Estimates, from a fitted model

# ML-estimated highest Raman-active frequency [wavenumbers]; ML-estimated θ_D [K]; ML-estimated bulk modulus [GPa]; ML-estimated room-temperature thermal conductivity [W/(m K)]
Ni₂ZnAs₂: 271 282 108 23.3
NiReTb₂O₆: 701 394 178 2.84
Se₂Hg₂H₂O₉ [C2/c]: 1724 211 44.3 1.34
BaNd2Si3O10: 1028 412 95 1.32
HfCa₃Ge₂O₉: 827 485 124 2.54
NiRb₂F₄: 439 313 45.5 2.20
Pb₂SnSI₃Cl: 239 126 22.1 0.283
ReCs₂Cl₄: 314 124 12.8 0.67
FeNbSe₄: 313 221 45.3 3.67
NiCa₂Te₄O₁₀Br₂ [P1̄]: 737 252 37.5 1.35
La₂Ba₃TeO₅: 553 241 66 1.63
EuCeNaCs₃F₁₁: 512 214 31.0 1.28
ZrAsSe: 257 346 104 3.06
Bi₂BaSe₄: 167 169 35.2 0.61
P2O: 814 314 16.1 13.3
CrCsSe2: 258 216 43.7 1.38
CuAs₂S₄: 402 211 20.9 1.77
AlKH₈N₄ [P4/n]: 3382 414 23.7 2.07
K2PdBr1.6I2.4: 233 128 11.9 0.88
Al₈Na₆O₁₁: 810 590 85 7.6
Ba₂Eu₂Te₂OF₂ [I4/mmm]: 295 204 46.2 1.35
Al0.08In1.92Se3: 320 182 32.2 1.06
Bi₀.₅Y₁.₅Se₃: 209 229 54 0.87
CsNbPd₃O₉: 770 296 60 3.21
Zn₅CoO₆: 602 411 145 10.6
CuGeN₂: 765 499 168 22.6
SbP₂: 393 277 38.8 6.9
Bi₂Be₃B₅F₂₇: 1110 278 16.9 1.39
VAgAs₂S₆: 460 213 27.5 1.01
BiNi₃Rb₃O₆: 707 244 46.3 1.59
CdSnSe3: 227 178 44.0 1.05
SiAgS₂: 582 242 43.2 0.86